We used a machine-learned model to estimate what the named method would give for every value below; these are not calculations or measurements. Some random noise has been added.

The ML-estimated r²SCAN+rVV10 result for the work of separation after relaxation of Au (111)/Co-ended CoSi (111) (FeSi structure) with 11.1 N atoms per square nanometre between film and substrate (remark: this method has passed no lab check, and failed one on pairs that react) is 1.14 J m-2.
Within the ML-estimated r²SCAN+rVV10 approximation, the relaxed interfacial work of separation for CuAu (101) on Ru-ended RuSi (111) (caesium chloride structure) with C at a dose of 3.9e14 cm^-2 where the two meet (remark: this method has passed no lab check, and failed one on pairs that react) takes the value 2.3 J m-2.
For the Pt (111)/VN (001) (rock salt structure) junction incorporating 9.8 Ti atoms per square nanometre (remark: this method has passed no lab check, and failed one on pairs that react), the relaxed adhesion energy (work per area to split the interface, minimized over which surface keeps the impurity) at the ML-estimated r²SCAN+rVV10 level of theory is 2.8 J m-2.
In ML-estimated DFT-r2SCAN, the relaxed work of separation (impurity left on the energetically preferred surface) associated with the Rh (001)/AlF₃ (101̄0) (rhombohedral trifluoride structure) stack with Zr at a dose of 5.0e14 cm^-2 between the layers (remark: not checked against measurements) is 0.73 J m-2.
The ML-estimated r²SCAN+rVV10 impurity-modified work of separation for the Cu (001)/MgF₂ (110) (rutile structure) interface after the addition of O at a dose of 7.6e14 cm^-2 (remark: this method failed a lab check: a work of adhesion's change between two substrates) is 0.7 J m-2.
According to ML-estimated r²SCAN+rVV10, the work of separation (relaxed, with the impurity staying on whichever surface gives the lower energy) for Au (001) on TiN (001) (rock salt structure) with N at an areal density of 8.7 nm^-2 trapped beneath the film (remark: this method has passed no lab check, and failed one on pairs that react) equals 1.0 J m-2.
Here the relaxed work of adhesion for Ba (110) on MgO (001) (rock salt structure) with 9.5 atoms of F per square nanometre trapped beneath the film (remark: not checked against measurements) is given by ML-estimated DFT-r2SCAN as 0.21 J m-2.
The ML-estimated DFT-r2SCAN value of the relaxed separation work for a film of NiAl (110) on WB (110) (α-MoB structure) with 9.8e14 atoms/cm² of F at the interface (remark: not checked against measurements) is 0.6 J m-2.
Question: For TiO₂ (110) (rutile structure) coated with Rh (111), with F at 0.58 monolayer coverage at the boundary (remark: not checked against measurements), what is the work of separation after relaxation in ML-estimated DFT-r2SCAN? Answer: about 0.6 J m-2.
The entry for a layer of TiAl (101) on a substrate of Hf-ended SrHfO₃ (101) (orthorhombic perovskite structure) with 1.4e15 atoms/cm² of C sandwiched between them (remark: not checked against measurements) records the ML-estimated DFT-r2SCAN work of separation after relaxation as 0.6 J m-2.
Q: What is the ML-estimated DFT-r2SCAN relaxed interfacial work of separation for a layer of Tl (0001) on a substrate of PtCoO₂ (112̄0) (delafossite structure) with an amount of Mn equivalent to 0.75 ML sandwiched between them (remark: not checked against measurements)? A: 1.8 J m-2.
System: In (101) on ZrSi₂ (001) (C49 structure) with 5.5 atoms of Cr per square nanometre where the two meet (remark: not checked against measurements); functional: ML-estimated DFT-r2SCAN; relaxed adhesion energy (work per area to split the interface, minimized over which surface keeps the impurity): 1.6 J m-2.
Result for the Ag (111)-on-Ta-ended TaB₂ (0001) (aluminium diboride structure) interface carrying B at 6.9 atoms per nm² (remark: this method has passed no lab check, and failed one on pairs that react), ML-estimated r²SCAN+rVV10 level, work of separation (relaxed separated slabs minus the joined interface, per unit area, with the impurity on its preferred side): about 3.5 J m-2.
